# Estimates from a network trained on simulations

Calculations on CaBaSi (Pnma, orthorhombic) with ML-r²SCAN yield a static k value of 30. Calculations on LaSeI (R-3m, rhombohedral) with ML-r²SCAN yield a static k value of 10. With ML-r²SCAN, we obtain for Al2SrB2O7 (P212121, orthorhombic) a static k value of 7. With ML-r²SCAN and r²SCAN+rVV10, we obtain for In2GeTe (I-42d, tetragonal) a static k value of 18. With ML-r²SCAN, we obtain for C8H20N2O4 (P-1, triclinic) a static k value of 4.0. With ML-r²SCAN+rVV10, we obtain for SnBe14Se16 (Cm, monoclinic) a static k value of 9. Calculations on MgSr3SiO6 (R-3c, rhombohedral) with ML-r²SCAN yield a static k value of 13. Calculations on NiZr2MgNd4O12 (P-1, triclinic) with ML-PBE0 yield a static k value of 22. Calculations on Ir2SnBa4O12 (R-3m, rhombohedral) with ML-r²SCAN yield a static k value of 23. With ML-HSE, we obtain for Ga2Sc2MgCaO8 (C2/c, monoclinic) a static k value of 13. With ML-r²SCAN, we obtain for MgZn4S5 (P3m1) a static k value of 8. Calculations on Bi6GeSe10 (R-3m, rhombohedral) with ML-r²SCAN and r²SCAN+rVV10 yield a static k value of 89. Calculations on UNdBa3S6 (R-3c, rhombohedral) with ML-r²SCAN+rVV10 and PBEsol+U yield a static k value of 16. Calculations on TmZrO3Cl (P21/c, monoclinic) with ML-r²SCAN yield a static k value of 15. Calculations on ZrSi2N4 (P21/c, monoclinic) with ML-r²SCAN and r²SCAN+rVV10 yield a static k value of 17. With ML-r²SCAN+U, we obtain for MoO3 (Ima2, orthorhombic) a static k value of 24. With ML-r²SCAN, we obtain for Hf3O5(O2) (Immm) a static k value of 20. Calculations on SrNd2Ga2O7 (Cc) with ML-r²SCAN yield a static k value of 22. With ML-r²SCAN, we obtain for K3LiSc4F16 (P21/c) a static k value of 9. With ML-r²SCAN and r²SCAN+rVV10, we obtain for ordered La2Se2.5S0.5 (Immm, orthorhombic) a static k value of 18. Calculations on Sn3(AsO4)F3 (R3) with ML-r²SCAN yield a static k value of 14. Calculations on CoHgBr4 (P-42c, tetragonal) with ML-r²SCAN+U+rVV10 and HSE06 yield a static k value of 8. Calculations on TcRbFrH9 (Pc, monoclinic) with ML-r²SCAN yield a static k value of 7. Calculations on Sr3Y2Zn3P6 (P63/mmc) with ML-r²SCAN yield a static k value of 20.